Hf5ZrC6 [C2/m], neutral C vacancy, C-rich / ML-DFT (r2SCAN) / E_f: 1.24 eV
Li3Ca2NbO6 [Fddd], neutral O vacancy, O-rich / ML-DFT (r2SCAN) / E_f: 6.72 eV
Be8TeSe7 [F-43m], neutral Se vacancy, Se-rich / ML-DFT (r2SCAN) / E_f: 5.05 eV
TiIn4C4 [P-3m1], neutral In vacancy, In-rich / ML-DFT (r2SCAN) / E_f: 1.11 eV
SrNiPd [Pnma], neutral Ni vacancy, Ni-rich / ML-DFT (r2SCAN) / E_f: 0.14 eV
NaTa3O8 [Pm-3m], neutral O vacancy, O-rich / ML-DFT (r2SCAN) / E_f: 5.46 eV
Au4C3 [R-3m], neutral C vacancy, C-rich / ML-DFT (r2SCAN) / E_f: 1.20 eV
MgAlBO4 [P21/m], neutral O vacancy, O-rich / ML-hybrid DFT (HSE06) / E_f: 6.63 eV
Hg2Cd2MnTe5 [I-4m2], neutral Mn vacancy, Mn-rich / ML-r2SCAN+rVV10 / E_f: 2.36 eV
Ti6Ge [P-6m2], neutral Ti vacancy, Ti-rich / ML-DFT (r2SCAN) / E_f: 1.67 eV
Mo3TcC2 [Pc], neutral Mo vacancy, Mo-rich / ML-DFT (r2SCAN) / E_f: 2.38 eV
O7Ni3 [Amm2], neutral Ni vacancy, Ni-rich / ML-DFT (r2SCAN) / E_f: 2.80 eV
ThMnGe [P4/nmm], neutral Mn vacancy, Mn-rich / ML-DFT (r2SCAN) / E_f: 1.11 eV
LaIrGe3 [I4mm], neutral La vacancy, La-rich / ML-DFT (r2SCAN) / E_f: 4.41 eV
Sr2Bi2Ge2OF2 [I4/mmm], neutral Ge vacancy, Ge-rich / ML-DFT (r2SCAN) / E_f: 0.52 eV
SrSb2S6 [P-31m], neutral S vacancy, S-rich / ML-hybrid DFT (HSE06) / E_f: 1.56 eV